Task: estimate the ML-r²SCAN+rVV10 with HSE06 band edges result for Al(001) on a ZrO2(101) (tetragonal zirconia type) substrate.
Answer: electron barrier 1.22 eV

Task: estimate the ML-r²SCAN+rVV10 result for melt-quenched amorphous Al29.2Ta7.7O63.1 (remark: a learned potential made the glass).
Answer: formation energy -3.17 eV/atom

Task: estimate the ML-r²SCAN result for Ge2In2PtTe6 (P21/c) (temperature: 300).
Answer: mean lattice thermal conductivity with one isotope of each element at 300 K by the Boltzmann equation in r2SCAN 1.33 W/(m K)

Q: What does ML-r²SCAN give for a neutral V(O) center in Li3Mg2AuO6 (C2/m, #12) (oxygen chemical potential at its upper limit)?
A: The formation energy is 2.23 eV.

Task: estimate the ML-r²SCAN result for Ba3SrSc3B3O13 (P2/m, #10) (temperature: 300).
Answer: mean lattice thermal conductivity with one isotope of each element at 300 K by the Boltzmann equation in r2SCAN 2.34 W/(m K)

Q: What does ML-r²SCAN give for the (111) surface of FeCo3 (Fm-3m)?
A: The surface energy is 2.72 J/m².

Q: What does ML-HSE06 + SOC give for an InxGa1−xAs (x = 0.875)/GaAs1−xSbx (x = 0.5625) heterostructure, pseudomorphic on In0.375Al0.625As(001) (remark: this method failed a lab check)?
A: The electron barrier from the first layer into the second is 0.71 eV.

Task: estimate the ML-r²SCAN+rVV10 result for amorphous Sc0.32Si0.32Ta0.19Zr0.17O1.935 (remark: a learned potential made the glass).
Answer: density 4.54 g/cm³

Task: estimate the ML-r²SCAN result for Sr2Au3Zn5 (Ibam, #72).
Answer: bulk modulus 68 GPa

Q: What does ML-r²SCAN with HSE06 band edges give for a V(Cu) center in CuGaTe2 (I-42d, #122) (remark: further charges may be stable)?
A: The transition level above valence band (0/-1) is 0.02 eV.

Q: What does ML-r²SCAN+rVV10 give for amorphous Si81Cu11Ba8 oxynitride with 54% N (remark: a learned potential made the glass)?
A: The density is 3.25 g/cm³.

Q: What does ML-r²SCAN+rVV10 give for bilayer PbF4 (remark: this method failed a lab check)?
A: The work of separation is 0.437 J/m².

Q: What does ML-r²SCAN+U+rVV10 give for Rb3CrCl6 (R-3c, #167)?
A: The hole mass is 10.9 m_e.

Q: What does ML-r²SCAN+rVV10 give for Cu(001) on Pd-ended PdCoO2(0001) (delafossite structure) (remark: this method failed a lab check)?
A: The work of separation is 4.20 J/m².

Task: estimate the ML-r²SCAN+U and HSE06 result for NiBi2F8 (C2/c, #15).
Answer: electronic permittivity 2.91

Task: estimate the ML-r²SCAN result for LaTa3Ga2Pd3W (P4/mmm, #123).
Answer: bulk modulus 149 GPa